Surrogate-model predictions

Compound, Functional, Remark, Work per unit area to separate the interface into two free surfaces [J/m2]
hexagonal WSe2 (0001)/tetragonal Ba2ZrS4 (110) interface, ML-estimated r2SCAN+rVV10, -, 0.24
cubic Co (100)/cubic BaS (100) interface, ML-estimated r2SCAN+rVV10, this method failed a lab check: work of separation, 1.07
hexagonal AlTi4N3 (0001)/cubic VIr3 (111) interface, ML-estimated r2SCAN+rVV10, -, 5.8
orthorhombic Ag2SO4 (001)/orthorhombic FeAs2 (010) interface, ML-estimated r2SCAN+rVV10, -, 1.34
orthorhombic Zr2Se (110)/cubic Pb (100) interface, ML-estimated r2SCAN+rVV10, -, 2.08
cubic TbMg (100)/hexagonal Ti (10-10) interface, ML-estimated r2SCAN+rVV10, -, 2.81
P63/mcm Zr5Ge3(10-10) on Pm-3m CuAu3(100), ML-estimated r2SCAN+rVV10, -, 3.67
R-3 Ba2BiSbO6(11-20) on P-62m SrAs(10-10), ML-estimated r2SCAN+rVV10, -, 1.38
tetragonal Zr2Ni (101)/tetragonal WB (112) interface, ML-estimated r2SCAN+rVV10, -, 4.29
P63/mmc Ru(10-10) on P4/nmm CaHBr(001), ML-estimated r2SCAN+rVV10, this method failed a lab check: work of separation, 0.46
cubic ScAs (100)/rhombohedral Ca2PI (10-14) interface, ML-estimated r2SCAN+rVV10, this method failed a lab check: work of separation, 0.58
Pm-3m MgPd(100) on Fm-3m AgCl(100), ML-estimated r2SCAN+rVV10, this method failed a lab check: work of separation, 1.25